Machine-learning estimates for materials that may not exist (not first-principles results)

Q: What does ML-r2SCAN+rVV10 give for BiLi3O3 [R-3]?
A: The hole eff. mass is 3.0 m0.

Task: estimate the ML-r2SCAN and r2SCAN+rVV10 result for As8Ca5 [C2/m].
Answer: high-frequency relative permittivity 10